Estimates from a network trained on simulations for real and hypothetical materials

[ML-r²SCAN+rVV10 shifted to the HSE06 gap] Ba3Sr3Sb4P2 (P-62m, no. 189): refractive-index anisotropy at 589 nm = 1.2
[ML-r²SCAN+rVV10] Ba2CuAlN3 (P21/c, no. 14): atomic volume = 17 Å³/atom
[ML-r2SCAN meta-GGA] Ru15B24P (P3m1, no. 156): quasi-static Q_LSPR (−ε1/ε2) at 633 nm = 0.0
[ML-r2SCAN meta-GGA] Ni14ZnW (Amm2, no. 38): rms Fermi velocity ⟨v_F²⟩^(1/2) = 1.9 ×10⁵ m/s
[ML-r²SCAN+rVV10] F-43m DyNiSb(110) on Pnma SrCaSi(001): interface dipole potential step ΔV = 1.3 eV
[ML-r2SCAN meta-GGA] Hf2Pd9Ba (P4/mmm, no. 123): R at λ = 450 nm = 57 %
[ML-r2SCAN meta-GGA] Ge2MnS4 (C2/m, no. 12), 300 K: lattice part of the thermal conductivity along c = 1.1 W/mK
[ML-r2SCAN meta-GGA] Ag5Sn2 (C2/c, no. 15): T_lum (film thickness 10 nm) = 24 %
[ML-r2SCAN meta-GGA] Ni4MnAs3 (P-6m2, no. 187): imaginary part of the interband dielectric function at 1.5 eV = 22
[ML-r²SCAN+rVV10] Sr2AuNa (Amm2, no. 38): electrical resistivity times electron mean free path (ρ·λ) for transport along the best axis = 18 ×10⁻¹⁶ Ω m²
[ML-HSE06 hybrid DFT] CaMg2As2 (P-3m1, no. 164): index of refraction = 2.8
[ML-r2SCAN meta-GGA] Au4AlSn (C2/m): predicted band gap in the presence of spin-orbit coupling = 0.0 eV
[ML-r2SCAN meta-GGA] Sc6Co2Ir (Immm): imaginary part of the interband dielectric function at 0.75 eV = 38
[ML-r2SCAN meta-GGA] CoAu4Al4 (P4mm, no. 99): ε′(633 nm) = -4
[ML-r2SCAN meta-GGA] Na2B2S7 (C2/c, no. 15): elastic tensor component C66 = 10 GPa
[ML-r²SCAN+rVV10 with HSE06 band edges] Ac2S3 (P-1), Ac on S's site, in the growth that favours it most (remark: further charges may be stable): defect formation energy of the +1 charge state for EF at the valence band edge = 0.4 eV